Estimates for ideal, clean interfaces

| Crystal | Theory | Remark | Work of separation [J/m²] |
|---|---|---|---|
| tungsten mononitride (101̄0)/palladium monosilicide (111) stack | ML-r2SCAN+rVV10 | - | 1.5 |
| indium monoselenide (0001) (P6₃/mmc)/CaMg₂Bi₂(0001) stack | ML-r2SCAN+rVV10 | - | 0.3 |
| LaRh(010)/magnesium(101̄0) stack | ML-r2SCAN+rVV10 | - | 1.3 |
| silver metagermanate (011)/tetraindium tritelluride (010) stack | ML-r2SCAN+rVV10 | - | 1.1 |
| Pnma IrGe(011) on R-3m SnSb2Te4(0001) | ML-r2SCAN+rVV10 | this method failed a lab check: work of separation | 0.8 |
| titanium nitride (100)/dinickel boride (110) stack | ML-r2SCAN+rVV10 | - | 2.6 |
| tin(IV) fluoride (001)/thorium dioxide (110) stack | ML-r2SCAN+rVV10 | - | 0.6 |
| I4/mcm Ir3Si(101) on Pm-3m TbHg(111) | ML-r2SCAN+rVV10 | - | 4 |
| Gd₂BiO₂(001)/copper aluminum ditelluride (001) stack | ML-r2SCAN+rVV10 | this method failed a lab check: work of separation | 1.8 |
| CoAl(110) on V2C(110) (ζ-Fe2N structure) | ML-r2SCAN+rVV10 | this method has passed no lab check, and failed one on pairs that react | 4 |
| Pm-3m NdCd(111) on Fm-3m AcH2(111) | ML-r2SCAN+rVV10 | - | 1.5 |
| platinum(110)/copper zinc silicon sulfide (010) stack | ML-r2SCAN+rVV10 | this method failed a lab check: work of separation | 1.7 |
| interface between lead(111) and Ti-terminated calcium titanate (010) (orthorhombic perovskite type) | ML-r2SCAN+rVV10 | this method failed a lab check: a work of adhesion's change between two substrates | 0.5 |
| zirconium monosulfide (001)/TiW(100) [bcc (100)] stack | ML-r2SCAN+rVV10 | - | 2.3 |
| LaGa₂(101̄1)/lithium(110) stack | ML-r2SCAN+rVV10 | - | 1.5 |
| CuAl(001)/LaCd(100) stack | ML-r2SCAN+rVV10 | - | 2.8 |
| TaNi₂(110)/lithium phosphide (101̄0) stack | ML-r2SCAN+rVV10 | this method failed a lab check: work of separation | 2.1 |
| thulium(0001)/RbYS₂(0001) stack | ML-r2SCAN+rVV10 | this method failed a lab check: work of separation | 0.3 |
| interface between Pt₃Sn(111) and calcium titanate (001) (orthorhombic perovskite type) | ML-r2SCAN+rVV10 | this method failed a lab check: a work of adhesion's change between two substrates | 0.9 |
| Pmmn RuB2(100) on F-43m CdTe(111)A | ML-r2SCAN+rVV10 | this method failed a lab check: work of separation | 1.2 |
| Cmcm Pd3Te2(021) on I4/mmm In(101) | ML-r2SCAN+rVV10 | - | 1.8 |
| selenium dioxide (100)/Rb₂PtC₂(101̄0) stack | ML-r2SCAN+rVV10 | - | 0.7 |
| P-3m1 TiSe2(0001) on I41md NbP(001) | ML-r2SCAN+rVV10 | - | 2.3 |
| praseodymium dihydride (110)/lead telluride (110) stack | ML-r2SCAN+rVV10 | this method failed a lab check: work of separation | 1 |